Estimated by a model fitted to DFT

Calculations on a N–Zn defect pair (N_{O}–Zn_{Hf}) in ordered Hf₀.₅Zr₀.₅O₂ (space group Pc) (an ordered alloy) with ML-estimated DFT-HSE06 (remark: shallow levels aren't counted) yield a (+1/-1) thermodynamic transition level above the valence band edge of 2.47 eV. With estimated DFT-HSE06, we obtain for Cu on Y's site next to Ge on Y's site in cubic Y2O3 (space group Ia-3) (remark: shallow levels aren't counted) a (-3/-4) thermodynamic transition level above the valence band edge of 5.64 eV. With surrogate DFT-HSE06, we obtain for a complex of an I atom occupying an O lattice site and a vanadium interstitial in hexagonal lanthanum oxide (remark: shallow levels aren't counted) a (+2/+1) thermodynamic transition level above the valence band edge of 3.9 eV. With estimated DFT-HSE06, we obtain for C on O's site next to Se on O's site in α-Al2O3 (space group R-3c) (remark: shallow levels aren't counted) a (+6/+4) thermodynamic transition level above the valence band edge of 0.85 eV. With estimated DFT-HSE06, we obtain for Li on Be's site next to a vacancy of Be in wurtzite BeO (space group P63mc) (remark: shallow levels aren't counted) a (-2/-3) thermodynamic transition level above the valence band edge of 3.4 eV. With ML-DFT-HSE06, we obtain for a Cu–Ga defect pair (Cu_{Ga}–Gaᵢ) in GaN (gallium nitride) (remark: shallow levels aren't counted) a (+2/+1) thermodynamic transition level above the valence band edge of 0.06 eV. With surrogate DFT-HSE06, we obtain for a N–Na defect pair (N_{O}–Na_{Si}) in Si₂N₂O (disilicon dinitride oxide) (space group Cmc2₁) (remark: shallow levels aren't counted) a (0/-1) thermodynamic transition level above the valence band edge of 1.89 eV. Calculations on a Ca–Si defect pair (Ca_{Si}–Si_{N}) in beta-silicon nitride with surrogate DFT-HSE06 (remark: shallow levels aren't counted) yield a (+3/+1) thermodynamic transition level above the valence band edge of 1.38 eV. With estimated DFT-HSE06, we obtain for a Ca–Li defect pair (Ca_{Mo}–Li_{Mo}) in molybdenite (molybdenum disulfide) (space group P6₃/mmc) (remark: shallow levels aren't counted) a (-1/-2) thermodynamic transition level above the valence band edge of 0.76 eV. Calculations on an Al–Lu defect pair (Al_{Hf}–Lu_{Hf}) in monoclinic hafnium oxide with ML-DFT-HSE06 (remark: shallow levels aren't counted) yield a (0/-2) thermodynamic transition level above the valence band edge of 1.43 eV. With ML-DFT-HSE06, we obtain for F on C's site next to interstitial Cu in 4H-SiC (space group P63mc) (remark: shallow levels aren't counted) a (+1/0) thermodynamic transition level above the valence band edge of 2.08 eV. With estimated DFT-HSE06, we obtain for a La–Zr defect pair (La_{Zr}–Zr_{O}) in monoclinic zirconia (remark: shallow levels aren't counted) a (0/-1) thermodynamic transition level above the valence band edge of 4.05 eV. With ML-estimated DFT-HSE06, we obtain for a Ga–N defect pair (Ga_{N}–Nᵢ) in AlN (aluminum nitride) (remark: shallow levels aren't counted) a (+4/+3) thermodynamic transition level above the valence band edge of 0.08 eV. With ML-estimated DFT-HSE06, we obtain for a vacancy–K defect pair (V_{O}–Kᵢ) in MgO (magnesium oxide) (remark: shallow levels aren't counted) a (+1/0) thermodynamic transition level above the valence band edge of 6.4 eV. With ML-estimated DFT-HSE06, we obtain for a N–Na defect pair (N_{O}–Na_{Si}) in hafnon (hafnium silicate) (remark: shallow levels aren't counted) a (-3/-4) thermodynamic transition level above the valence band edge of 4.75 eV. With ML-DFT-HSE06, we obtain for a P–Cr defect pair (P_{Ga}–Crᵢ) in β-gallium oxide (remark: shallow levels aren't counted) a (+1/0) thermodynamic transition level above the valence band edge of 3.75 eV. With estimated DFT-HSE06, we obtain for a Ga–Ti defect pair (Ga_{As}–Ti_{Ga}) in GaAs (gallium arsenide) (remark: shallow levels aren't counted) a (0/-1) thermodynamic transition level above the valence band edge of 0.45 eV. With ML-DFT-HSE06, we obtain for a P–Zn defect pair (P_{Si}–Zn_{Si}) in α-quartz silica (space group P3₂21) (remark: shallow levels aren't counted) a (-1/-3) thermodynamic transition level above the valence band edge of 7.52 eV. Calculations on a Zn–O defect pair (Zn_{Ge}–Oᵢ) in zinc-blende Si₀.₅Ge₀.₅ (space group F4̄3m) (an ordered alloy) with surrogate DFT-HSE06 (remark: shallow levels aren't counted) yield a (0/-2) thermodynamic transition level above the valence band edge of 0.09 eV. With ML-DFT-HSE06, we obtain for a C–La defect pair (C_{Ti}–La_{Ti}) in anatase (titanium dioxide) (remark: shallow levels aren't counted) a (+1/0) thermodynamic transition level above the valence band edge of 1.07 eV. Calculations on a Mg–Mo defect pair (Mg_{B}–Mo_{B}) in hexagonal boron nitride with surrogate DFT-HSE06 (remark: shallow levels aren't counted) yield a (0/-1) thermodynamic transition level above the valence band edge of 4.15 eV. Calculations on S on O's site next to S on O's site in bixbyite In2O3 (space group Ia-3) with surrogate DFT-HSE06 (remark: shallow levels aren't counted) yield a (+2/0) thermodynamic transition level above the valence band edge of 1.95 eV. With ML-DFT-HSE06, we obtain for Lu on Al's site next to interstitial Co in rhombohedral LaAlO3 (space group R-3c) (remark: shallow levels aren't counted) a (+3/+2) thermodynamic transition level above the valence band edge of 1.09 eV. With ML-predicted DFT-HSE06, we obtain for C on Si's site next to Ta on Si's site in diamond cubic Si (space group Fd-3m) (remark: shallow levels aren't counted) a (+1/0) thermodynamic transition level above the valence band edge of 0.73 eV.